amorphous 90SiO₂-10MgO (mol%) was studied in an ML model of a learned potential, where its density equals 2.2 g/cm^3.
Within an ML model of a learned potential, a-Si₀.₆Y₀.₃₄Ti₀.₀₆O₁.₀₁₂N₀.₅₄₅ is found to have a density of 3.7 g/cm^3.